Approximate values from a learned model for real and hypothetical materials (not first-principles results).

Task: estimate the ML-r²SCAN result for ZrPtAgAl (F-43m).
Answer: plasma energy ħω_p 3.34 eV

Q: What does ML-r²SCAN give for a neutral Au vacancy defect in Au-Mo compound Au<sub>4</sub>Mo (P4/nbm, no. 125) (Au-rich)?
A: The formation enthalpy is 0.53 eV.

Task: estimate the ML-r²SCAN result for In<sub>4</sub>CrSe<sub>4</sub> (indium chromium selenide) (I-42m, no. 121).
Answer: predicted energy gap 0.00 eV

Task: estimate the ML-r2SCAN on a learned potential's paths result for S migration by the vacancy mechanism in Sc6SbS4 (Cmcm) (path: the easiest).
Answer: activation energy for migration 2.35 eV